# Neural-network predictions for possibly hypothetical materials

When ordered Ba₀.₅Sr₀.₅F₂ in P4/mmm, #123 is calculated with ML-DFT (r2SCAN) (remark: without LO-TO splitting), the highest phonon wavenumber at q = 0 (without LO–TO splitting) is 321 cm^-1.